Approximate values from a learned model for possibly hypothetical materials (not calculations).

With ML-r2SCAN+rVV10, we obtain for single-layer antimonene in contact with Re (101̄0) an unrelaxed work of adhesion of 3.23 J/m².
Calculations on single-layer PtTe₂ in contact with Cd (101̄0) with ML-r2SCAN+rVV10 yield an unrelaxed work of adhesion of 0.52 J/m².